ML estimates for known or invented materials (not simulated directly):

| compound | space group | functional | bulk modulus K [GPa] |
|---|---|---|---|
| hexagonal Ba₂SrGa₆Ni₃Au₆ | P6/mmm, hexagonal | ML-r2SCAN meta-GGA | 78 |
| AgPaO3 | R-3c | ML-r2SCAN meta-GGA | 149 |
| rhombohedral Li₆LaAs₃ | R3m, rhombohedral | ML-r2SCAN meta-GGA | 45.6 |
| orthorhombic CaCuSi₂ | Cmcm, orthorhombic | ML-r2SCAN meta-GGA | 86 |
| rhombohedral GePd₂Se₆ | R-3, rhombohedral | ML-r2SCAN+rVV10 | 45.7 |
| orthorhombic Ba₄Ga₃Si | Pmm2, orthorhombic | ML-GGA-PBEsol | 26.3 |
| monoclinic Ca₂Mn₃Nb₃In | C2/m, monoclinic | ML-r2SCAN meta-GGA | 64 |
| monoclinic PdAuTe₄ | C2/m, monoclinic | ML-r2SCAN+rVV10 | 65 |
| monoclinic Zn₂AlSbN₄ | Pc, monoclinic | ML-r2SCAN+rVV10 | 174 |
| Li4YPu3S8 | R-3m | ML-r2SCAN meta-GGA | 50.0 |
| Li3CaLuSiN4 | C2/m | ML-r2SCAN meta-GGA | 121 |
| monoclinic C₁₄H₁₄ClNO₅ | P2₁, monoclinic | ML-r2SCAN+rVV10 | 13.9 |